Within ML-r2SCAN, a (101)-oriented LiRhO2 surface (I4_1/amd) is found to have a specific surface energy of 1.4 J m⁻².

amorphous B28.9Sr10.9Na3.9O56.2 was studied in ML-r2SCAN+rVV10 (remark: a learned potential made the glass), where its mass per unit volume equals 3.0 g/cm3.

A C atom occupying an As lattice site in BaZnAsF (P4/nmm) (defect formation energy minimized over growth conditions) was studied in ML-r2SCAN with HSE06 band edges (remark: further charges may be stable), where its defect formation enthalpy with the Fermi energy at midgap equals 2.9 eV.

Within ML-r2SCAN+U, DyCoB5O10 (P2_1/c) is found to have a shear modulus of elasticity of 83 GPa.

Sr3Hg2TiO9 (P-3m1) was studied in ML-r2SCAN+U, where its shear modulus of elasticity equals 43 GPa.

Within ML-r2SCAN, CaMgZrSn4Ge4Au3 (Pmm2) is found to have a ρ(300 K) of 47 micro-ohm cm.

1L-antimonene/Td-WTe2 was studied in ML-r2SCAN+rVV10 with HSE06 band edges (remark: this method failed a lab check), where its Ec − EF at the interface equals 1.3 eV.

Within ML-r2SCAN+rVV10 with HSE06 band edges, a TiN (100)/Lu2WO6 (001) stack (remark: this method failed a lab check) is found to have an Ec − EF at the interface of 0.7 eV.

Zn2Mg3O8 (P6_3mc) was studied in ML-r2SCAN+U (remark: without LO-TO splitting), where its ω_max(Γ) equals 934 cm-1.

V3Si on GaN(000-1) was studied in ML-r2SCAN with HSE06 band edges (remark: this method failed a lab check), where its Ec − EF at the interface equals 0.8 eV.

The (010) surface of KEu(CO3)2 (Pc) (from the bulk band edges) was studied in ML-HSE06, where its ionization potential equals 7.5 eV.

Within ML-r2SCAN+rVV10, InS (P-6m2) (remark: without LO-TO splitting) is found to have an ω_max(Γ) of 295 cm-1.

Within ML-r2SCAN, the (11-22) surface of TiCrGePbO9 (P63/mmc) (from the bulk band edges) is found to have an ionization potential of 7.9 eV.

Within ML-r2SCAN+rVV10 with HSE06 band edges, a film of PbClF (001) on AlInP2 (100) [zincblende (110)] is found to have an Ev(PbClF) - Ev(AlInP2) of -2.6 eV.

FeCrSbO6 (I-42m) was studied in ML-r2SCAN+U, where its effective mass of electrons equals 4 mₑ.

Within ML-r2SCAN, the neutral O vacancy in Ce2Nd2O7 (Cmcm) (O-rich chemical potentials) is found to have an E_f of 4.3 eV.